Estimates for ideal, clean interfaces

Compound & Theory & Remark & Work of separation [J/m²] \\
\hline
Pnnm CuSe2(101) on P42/mnm IrO2(110) & estimated r2SCAN+rVV10 & - & 1.6 \\
Sr(001) on a CaTiO₃(001) substrate & estimated r2SCAN+rVV10 & this method failed a lab check: a work of adhesion's change between two substrates & 1 \\
tetragonal Ni₂B(101) on a trigonal CdAs₂O₆(101̄1) substrate & estimated r2SCAN+rVV10 & this method failed a lab check: work of separation & 1.7 \\
Pnma SrSnO3(001) on Pnma NdGaO3(001) & estimated r2SCAN+rVV10 & - & 3.1 \\